Machine-learning estimates, not calculations

Al(111) with a Nb(100) overlayer; ML-predicted r2SCAN+rVV10; work of separation (WoS) 3.7 J/m^2